Estimates for ideal, clean interfaces

ThNi2(0001) [P6/mmm] deposited on Mo(110) [Im-3m] by ML-r2SCAN+rVV10 => work of separation 4.6 J/m²
ScSi(001) [Cmcm] deposited on YNi2(100) [Fd-3m] by ML-r2SCAN+rVV10 => work of separation 2.8 J/m²
YGe3(010) [Cmcm] deposited on HfRu(100) [Pm-3m] by ML-r2SCAN+rVV10 => work of separation 4.4 J/m²
Y(0001)–Ta2C(01−12) (anti-CdI2 type) interface by ML-r2SCAN+rVV10 (remark: this method has passed no lab check, and failed one on pairs that react) => work of separation 3.3 J/m²
Mo2B(101) [I4/mcm] deposited on HfMo2(100) [Fd-3m] by ML-r2SCAN+rVV10 => work of separation 5.1 J/m²
Al(111) [Fm-3m] deposited on Ti8Se3(001) [C2/m] by ML-r2SCAN+rVV10 => work of separation 2.5 J/m²
PtSb(10-11) [P6_3/mmc] deposited on Fe(100) [Im-3m] by ML-r2SCAN+rVV10 => work of separation 3 J/m²
P63/mmc Ti2AlC(0001) on Pnma Ru4Si3(001) by ML-r2SCAN+rVV10 => work of separation 4.9 J/m²
Ru7B3(11-20) [P6_3mc] deposited on HfH2(112) [I4/mmm] by ML-r2SCAN+rVV10 => work of separation 4.6 J/m²
Pm-3m TiIr3(110) on Pnma SrRuO3(010) by ML-r2SCAN+rVV10 => work of separation 4.1 J/m²
TiAl(110) [P4/mmm] deposited on CuAlO2(01-12) [R-3m] by ML-r2SCAN+rVV10 (remark: this method failed a lab check: work of separation) => work of separation 1.6 J/m²
Fm-3m ZrB12(110) on Ia-3 Y2O3(110) by ML-r2SCAN+rVV10 (remark: this method failed a lab check: work of separation) => work of separation 2.5 J/m²
SrHCl(001) [P4/nmm] deposited on CuScO2(11-20) [P6_3/mmc] by ML-r2SCAN+rVV10 => work of separation 0.4 J/m²
Mo3Si(111) [Pm-3n] deposited on AlGaN2(110) [Pmc2_1] [wurtzite (10-10)] by ML-r2SCAN+rVV10 (remark: this method failed a lab check: work of separation) => work of separation 2.6 J/m²
Pm-3n V3Sb(110) on C2/m NbAs2(001) by ML-r2SCAN+rVV10 => work of separation 4.9 J/m²
ZrB12(110) [Fm-3m] deposited on OsAl2(101) [I4/mmm] by ML-r2SCAN+rVV10 (remark: this method failed a lab check: work of separation) => work of separation 3.7 J/m²